Calculated results with some random noise added

We ran approximate HSE06 on a complex of Mg at a site normally held by Hf and Mg substituting for Hf at nearest-neighbour separation in monoclinic HfO2 in P21/c (remark: the host may rearrange around Mg_Hf–Mg_Hf(+1); a lower state of Mg_Hf–Mg_Hf(+1) may be missing; the host may rearrange around Mg_Hf(+1)) and found that its energy lowering upon pairing, Mg_Hf(0) + Mg_Hf(+1) → Mg_Hf–Mg_Hf(+1) is 0.67 eV.